Machine-learning estimates, not calculations

1. Al₅C₃N (0001) on top of K₂Te (110): ML-estimated r2SCAN+rVV10 work per unit area to separate the interface into two free surfaces 0.38 J/m2
2. VNi₃ (112) on top of RuAl (100): ML-estimated r2SCAN+rVV10 work per unit area to separate the interface into two free surfaces 5.28 J/m2
3. CuAu (101) in contact with HfSi (210): ML-estimated r2SCAN+rVV10 (remark: this method has passed no lab check, and failed one on pairs that react) reversible work per unit area to separate the interface into two free surfaces 2.87 J/m2
4. Ni (111) in contact with LiCl (110): ML-estimated r2SCAN+rVV10 (remark: this method failed a lab check: a work of adhesion's change between two substrates) reversible work per unit area to separate the interface into two free surfaces 0.66 J/m2
5. YGe₃ (010) on top of LaRu₂ (100): ML-estimated r2SCAN+rVV10 work per unit area to separate the interface into two free surfaces 3.69 J/m2
6. RbCl (100) on top of Ba₄As₂O (001): ML-estimated r2SCAN+rVV10 work per unit area to separate the interface into two free surfaces 0.34 J/m2
7. BaNbO₃ (100) on top of ZnGa₂Se₄ (001): ML-estimated r2SCAN+rVV10 (remark: this method failed a lab check: work of separation) work per unit area to separate the interface into two free surfaces 1.75 J/m2
8. CuBS₂ (101) on top of Dy₂O₃ (110): ML-estimated r2SCAN+rVV10 work per unit area to separate the interface into two free surfaces 1.27 J/m2